Estimated by a model fitted to DFT

[ML-estimated r²SCAN+rVV10] CaCu5-type ThIr5(10-10) with a cubic lanthanum monoselenide (100) overlayer: work of separation (WoS) = 2.76 J/m2
[ML-estimated r²SCAN+rVV10] P42/mnm RuO2(100) on Ama2 Sr2GeSe4(100) (remark: this method failed a lab check: work of separation): work of separation (WoS) = 0.61 J/m2
[ML-estimated r²SCAN+rVV10] cubic sodium sulfide (111) with an α-Ta(111) overlayer (remark: this method failed a lab check: work of separation): work of separation (WoS) = 1.73 J/m2
[ML-estimated r²SCAN+rVV10] D8m pentavanadium trisilicide (100) with a hexagonal ruthenium(10-11) overlayer: work of separation (WoS) = 5.44 J/m2
[ML-estimated r²SCAN+rVV10] trigonal silicon nitride (10-10) with a cubic potassium selenide (110) overlayer: work of separation (WoS) = 1.95 J/m2
[ML-estimated r²SCAN+rVV10] Pm-3m TbHg(110) on R-3 Mo3Te4(10-11): work of separation (WoS) = 1.71 J/m2
[ML-estimated r²SCAN+rVV10] zinc-blende zinc telluride (100) with an orthorhombic nickel monosilicide (111) overlayer (remark: this method failed a lab check: work of separation): work of separation (WoS) = 1.36 J/m2
[ML-estimated r²SCAN+rVV10] hexagonal carbon(0001) with an orthorhombic platinum digermanide (101) overlayer: work of separation (WoS) = 0.39 J/m2
[ML-estimated r²SCAN+rVV10] cadmium(0001)/rhombohedral trifluoride-structured aluminum fluoride (01−12) stack (remark: this method failed a lab check: a work of adhesion's change between two substrates): interfacial cleavage energy = 0.26 J/m2
[ML-estimated r²SCAN+rVV10] β-PbF2(111) with a monoclinic Ir4Si5(100) overlayer (remark: this method failed a lab check: work of separation): work of separation (WoS) = 0.95 J/m2
[ML-estimated r²SCAN+rVV10] tetragonal bismuth oxyiodide (001) with an α-Al(111) overlayer (remark: this method failed a lab check: work of separation): work of separation (WoS) = 0.33 J/m2
[ML-estimated r²SCAN+rVV10] tetragonal tin dioxide (101) with an orthorhombic titanium digermanide (001) overlayer (remark: this method failed a lab check: work of separation): work of separation (WoS) = 2.2 J/m2
[ML-estimated r²SCAN+rVV10] Fd-3m HfW2(111) on F-43m CdTe(111)B (remark: this method failed a lab check: work of separation): work of separation (WoS) = 2.61 J/m2
[ML-estimated r²SCAN+rVV10] tetragonal Mo3B2(201) with a monoclinic CuAl(11-2) overlayer: work of separation (WoS) = 4.09 J/m2
[ML-estimated r²SCAN+rVV10] cubic calcium selenide (100) with a cubic LuNiSb(110) overlayer: work of separation (WoS) = 0.75 J/m2
[ML-estimated r²SCAN+rVV10] titanium(0001)/Mg-ended cubic perovskite-structured potassium magnesium fluoride (001) stack (remark: this method failed a lab check: a work of adhesion's change between two substrates): interfacial cleavage energy = 0.79 J/m2
[ML-estimated r²SCAN+rVV10] rock-salt neodymium nitride (100) with a tetragonal barium triselenide (001) overlayer: work of separation (WoS) = 1.08 J/m2
[ML-estimated r²SCAN+rVV10] cubic magnesium aluminate (110) with a monoclinic hafnium tritelluride (001) overlayer (remark: this method failed a lab check: work of separation): work of separation (WoS) = 0.4 J/m2
[ML-estimated r²SCAN+rVV10] Cmcm ScGe(001) on Pna21 ZnSiN2(010) (remark: this method failed a lab check: work of separation): work of separation (WoS) = 2.09 J/m2
[ML-estimated r²SCAN+rVV10] α-Ta(100) with a face-centered cubic silver(100) overlayer: work of separation (WoS) = 2.91 J/m2
[ML-estimated r²SCAN+rVV10] C2/m Pt3Si(110) on P-3m1 BaMg2Sb2(0001) (remark: this method failed a lab check: work of separation): work of separation (WoS) = 1.92 J/m2
[ML-estimated r²SCAN+rVV10] P63/mmc Nb2GaC(0001) on P-31m BaSb2O6(10-12) (remark: this method failed a lab check: work of separation): work of separation (WoS) = 3.28 J/m2
[ML-estimated r²SCAN+rVV10] P4/mmm FePt(100) on R-3m Th3N4(0001) (remark: this method failed a lab check: work of separation): work of separation (WoS) = 2.52 J/m2
[ML-estimated r²SCAN+rVV10] CsCl-type HoHg(100) with an orthorhombic chromium monoboride (111) overlayer: work of separation (WoS) = 3.38 J/m2
[ML-estimated r²SCAN+rVV10] WC-type molybdenum phosphide (10-10) with a MoSi2-type TaNi2(001) overlayer: work of separation (WoS) = 4.56 J/m2
[ML-estimated r²SCAN+rVV10] P3121 IrGe4(0001) on Pbcn W2C(010): work of separation (WoS) = 3.58 J/m2
[ML-estimated r²SCAN+rVV10] scheelite-type SrZnF4(001) with a cubic iron disulfide (100) overlayer: work of separation (WoS) = 1.15 J/m2
[ML-estimated r²SCAN+rVV10] osmium(0001)/aluminium diboride-structured scandium diboride (10−11) stack (remark: this method has passed no lab check, and failed one on pairs that react): interfacial cleavage energy = 4.05 J/m2
[ML-estimated r²SCAN+rVV10] Pm-3m Ti3AlC(100) on P-6m2 MoP(0001): work of separation (WoS) = 5.1 J/m2
[ML-estimated r²SCAN+rVV10] CaCu5-type ThIr5(11-21) with a CsCl-type YbIn(111) overlayer: work of separation (WoS) = 3.45 J/m2
[ML-estimated r²SCAN+rVV10] Pm-3m AuZn(100) on P4/nmm BaHfN2(001) (remark: this method failed a lab check: work of separation): work of separation (WoS) = 1.16 J/m2
[ML-estimated r²SCAN+rVV10] cubic calcium selenide (100) with a cubic iron monosilicide (100) overlayer: work of separation (WoS) = 1.67 J/m2